Estimated by a model fitted to DFT

| formula | space group | case | method | remark | result |
|---|---|---|---|---|---|
| m-HfO2 | - | nearest-neighbour configuration of a single F interstitial and a single Na interstitial | ML-HSE06 | shallow levels aren't counted | E(+1/0) − E_VBM 1.06 eV |
| cubic diamond (C) | - | complex of a Be interstitial and a Li_i interstitial | surrogate HSE06 | shallow levels aren't counted | transition level above valence band (+1/0) 4.08 eV |
| wurtzite ZnO | P63mc | Cl on O's site next to Ta on Zn's site | ML-HSE06 | - | binding energy with the Fermi level at the conduction band's bottom -0.73 eV |
| tetragonal ZrO2 | - | interstitial Mn in the +2 charge state | ML-estimated r2SCAN | - | migration enthalpy 2.05 eV |
| bulk 2H-WSe2 | - | Mo in interstitial configuration in the +2 charge state | surrogate HSE06 | - | migration barrier 1.3 eV |
| HfZrO4 | Pc | complex of Zn in place of one Zr atom and a vacant O site, an ordered alloy | ML-HSE06 | - | defect-pair binding energy for Zn_Zr(-2) + v_O(+2) → Zn_Zr–v_O(0) 1.74 eV |
| AlN | - | interstitial Ag atoms [0], wurtzite | surrogate r2SCAN | - | diffusion barrier 0.69 eV |
| bulk hexagonal BN | - | Cu interstitial paired with the Cu_i defect at nearest-neighbour distance | estimated HSE06 | - | energy lowering upon pairing, Cu_i(-1) + Cu_i(0) → Cu_i–Cu_i(-1) 1.34 eV |
| SiGe, ordered as zinc blende (the real alloy is random) | - | +2 state of interstitially diffusing Mn | ML-r2SCAN | - | migration barrier 0.74 eV |
| hexagonal GaN | - | substitutional Li on the Ga site adjacent to the Br_N substitutional defect | estimated HSE06 | - | binding energy of the +1 complex 2.21 eV |
| cubic Sc2O3 | - | Lu atom occupying a Sc site next to N replacing an O atom | ML-HSE06 | - | complex binding energy, Lu_Sc(0) + N_O(-1) → Lu_Sc–N_O(-1) 0 eV |
| β-SiC | - | Al_Si-Ni_i pair | ML-HSE06 | shallow levels aren't counted | 0/-1 charge-state transition energy above the VBM 1.59 eV |
| silicon | - | complex of a Co interstitial and a Li interstitial | ML-HSE06 | - | binding energy (positive if they attract) (Co_i(+1) + Li_i(+1) → Co_i–Li_i(+2)) -0.28 eV |
| α-Al2O3 | R-3c | Cr_i defect immediately neighbouring Ge occupying one Al site | surrogate HSE06 | - | binding energy for all-neutral constituents 1.68 eV |
| Mo | - | Br on Mo moving with a neighbouring V_Mo, bcc | ML-r2SCAN | - | migration energy 1.51 eV |
| GaAs | - | interstitial W atom, q = +2, zinc-blende | surrogate r2SCAN | - | energy barrier for diffusion (excluding formation) 1.37 eV |
| β-gallium oxide | C2/m, monoclinic | Ga self-interstitial neighboring interstitial vanadium | ML-estimated DFT-HSE06 | shallow levels aren't counted | transition level above valence band (+5/+4) 2.45 eV |
| Si3N4 | P63/m | Zn migration by the interstitial mechanism, β-phase, charge +1 | ML-estimated HSE06 | - | migration barrier 0.13 eV |
| In2O3 | Ia-3 | Sb hopping via vacancies, bixbyite, on In's site, paired with a vacancy of In, charge -1 | surrogate r2SCAN | - | rate-limiting migration barrier 2.81 eV |
| La2O3 | P-3m1 | -2 state of C on O moving with a neighbouring V_O, hexagonal | ML-predicted HSE06 | - | rate-limiting migration barrier 2.14 eV |
| crystalline InGaZnO4, with Ga and Zn ordered in rows | - | nearest-neighbor pair of a Si_Ga substitution and Nb in place of one Zn atom | ML-HSE06 | - | neutral complex dissociation energy -0.19 eV |
| rhombohedral LaAlO3 | R-3c | Hf-on-La substitution as a nearest neighbour of substitutional Ag on the La site | ML-HSE06 | shallow levels aren't counted | (-1/-2) level measured from the valence band maximum 5.12 eV |
| wurtzite BeO | - | Na interstitial with substitutional N on the O site as its nearest neighbour | ML-predicted HSE06 | - | stabilization energy of the pair in N_O(-1) + Na_i(+1) → N_O–Na_i(0) 1.17 eV |
| rock-salt MgO | - | extra Cl atom between lattice sites paired with the Ge_Mg substitutional defect at nearest-neighbour distance | surrogate HSE06 | shallow levels aren't counted | -1/-3 level, VBM-referenced 6.46 eV |
| tetragonal SnO | - | Ta at a Sn site beside substitutional Mo on the Sn sublattice | estimated HSE06 | - | energy lowering upon pairing, Mo_Sn(0) + Ta_Sn(+1) → Mo_Sn–Ta_Sn(+1) 0.14 eV |
| 2H-MoS2 | P63/mmc | Na on Mo's site next to a vacancy of Mo | estimated HSE06 | shallow levels aren't counted | -2/-3 transition level relative to the CBM (downward) 0.27 eV |
| α-quartz SiO2 | - | Y_Si-Li_i pair | ML-HSE06 | - | E_B (neutral) 7.01 eV |
| GeO2 | - | C_int [0], rutile | surrogate HSE06 | - | hopping barrier for long-range diffusion 1.88 eV |
| AlAs | - | +1 state of Ta in interstitial configuration, zinc-blende | estimated r2SCAN | - | migration barrier 1.74 eV |
| Si2N2O | Cmc21 | Sn migration by the interstitial mechanism, orthorhombic, charge 0 | estimated r2SCAN | - | migration barrier 0.89 eV |
| bulk 2H-WS2 | - | S vacancy with P at a site normally held by S as its nearest neighbour | surrogate HSE06 | - | stabilization energy of the pair in P_S(0) + v_S(0) → P_S–v_S(0) 0.19 eV |